ML-DFT (r2SCAN) gives PrNbCu4 (Cmmm) a shear modulus μ of 44.5 GPa.
ML-r²SCAN+rVV10 with HSE06 band edges gives a Ca2AsI(0001)/Cs2Se3(110) heterostructure a valence band lineup (Ca2AsI measured from Cs2Se3) of -0.31 eV.
ML-DFT (r2SCAN) predicts that CrNi9Ge2 (P4/mmm, #123) has a bare plasma frequency ω_pl of 2.25 eV.
ML-DFT (r2SCAN) predicts that Mn2Bi3(11-23) surface (R-3c, #167) has a r2SCAN-calculated hydrogen adsorption energy ΔE_H of 0.30 eV.
ML-r²SCANh gives a neutral vacancy on the O sublattice in pyrochlore Hg2Nb2O7 (O-rich chemical potentials) a formation energy E_f of 1.48 eV.
ML-HSE06 with spin–orbit coupling gives In0.875Al0.125P/GaSb on InP(001) (remark: this method failed a lab check) a conduction band lineup (GaSb measured from In0.875Al0.125P) of 0.39 eV.
ML-DFT (LDA) predicts that V7Ir8Sc7(010) surface (Cmmm, #65) has a work function Φ of 3.70 eV.
ML-DFT (r2SCAN) gives the (113) surface of TaFe2Pd8 (P4/mmm) a work function Φ of 4.80 eV.